{"formula": "LiY2CuSe4", "sg": "Pmn21", "case": "(110) surface, from the bulk band edges", "xc": "ML-HSE06", "ionization potential (IP) [eV]": 5.67}
{"formula": "Sc2PtAg", "sg": "C2/m", "xc": "ML-r2SCAN", "formation energy from the elements [eV atom⁻¹]": -0.80}
{"formula": "Ga4AsP3", "sg": "P-43m", "case": "Mn on Ga's site", "xc": "ML-r2SCAN with HSE06 band edges", "remark": "further charges may be stable", "donor level (+1/0) above Ev [eV]": 0.09}
{"formula": "FeP2(010) covered by BaHI(001)", "xc": "ML-r2SCAN+rVV10 with HSE06 band edges", "valence band offset ΔEv (positive if lower in FeP2) [eV]": -0.29}
{"formula": "amorphous Si30.6P2.3O67.1", "xc": "ML-r2SCAN", "remark": "a learned potential made the glass", "static dielectric constant ε0": 3.83}
{"formula": "PbTcO4F", "sg": "C2/m", "xc": "ML-r2SCAN+rVV10", "estimated VBM–CBM gap [eV]": 2.63}
{"formula": "YUPa2Ta7C10", "sg": "P3m1", "case": "Ta and Pa on each other's sites, charge: 0", "xc": "ML-r2SCAN", "antisite pair formation energy (nearby sites) [eV]": -0.06}
{"formula": "V2(PO4)3", "sg": "P-1", "xc": "ML-r2SCAN+U", "G [GPa]": 46.4}